A fitted model's guesses for known or invented materials:

Calculations on fluorine on the barium site in monoclinic Ba9Ca2Na4O14 (#12) (in the growth that favours it most) with ML-r2SCAN with HSE06 band edges (remark: further charges may be stable) yield a midgap formation energy of 0.56 eV.

With an ML model of a dielectric-dependent hybrid with spin–orbit coupling, we obtain for the BiLuO3–PbHfO3 heterointerface on a (001) K0.5Ag0.5TaO3 substrate (remark: this method failed a lab check) a conduction band lineup (PbHfO3 measured from BiLuO3) of -0.87 eV.